Estimates, from a fitted model

Columns: ML-estimated energy gap [electron-volts]; ML-estimated thermal conductivity k [W/(m K)]
Pb0.5Sr0.5S = 1.95 1.35
Ge0.2Te0.09Pb0.91Se0.8 = 0.48 0.459
La0.88Y1.12Zr2O7 = 4.95 1.58
Sr0.04Ba0.96S = 3.76 3.53
Cs2S2Zn = 4.03 0.82
hexagonal Ba4Ge3Se9I2 (P6_3) = 1.98 0.54
Mo0.65W0.35S2 = 2.00 76
La4GaSbS9 = 2.27 0.85
KGaS2 = 3.65 2.77
SrMn2Se2O = 2.04 1.63
Ba3Ge4Te12Cu6Se2 = 0.80 0.69
Rb3CBr3Cl3 = 3.90 0.436
Tc0.6Ti0.4O2 = 0.89 7.3
La0.97Nd0.03HoSe3 = 1.51 1.03
K2Cd0.7Cu0.3Se2O6 = 3.03 1.42
RbYbAs4O12 = 3.66 3.33
MgFeBO3F2 = 2.86 6.4
ErTe6CuP2 = 0.87 1.57
DyP0.1V0.9O4 = 3.68 6.7
orthorhombic HoBiW2O9 (Pnma) = 3.24 1.42
CsCeAs2S6 = 2.08 0.73
Na3CuP3SO13 = 3.19 2.56
LuLaSe3 = 1.53 1.15
Sr2SnH8Se8 = 2.18 0.79